Machine-learning estimates, not calculations

ML-HSE06 predicts that C on O's site next to interstitial Li in alpha-quartz SiO2 (space group P3221) (remark: shallow levels aren't counted) has a (2+/1+) thermodynamic transition level above the valence band edge of 1.26 eV. ML-estimated HSE06 gives the Li–Ti complex (Li_i–Ti_Ga) in beta-Ga2O3 (space group C2/m) a pairing energy (> 0 is attractive) for Fermi level at the host's own trapped hole's level of -0.38 eV.